Surrogate-model predictions

| compound | space group | system | functional | remark | result |
|---|---|---|---|---|---|
| 4H-SiC | - | one Ta atom in place of a host Si atom adjacent to the Hf_Si substitutional defect | estimated HSE06 | - | neutral binding energy 0.32 eV |
| monoclinic HfO2 | P21/c | interstitial Li atom and an interstitial Be atom on neighbouring sites | ML-HSE06 | shallow levels aren't counted | +1/-1 thermodynamic level (from VBM) 5.15 eV |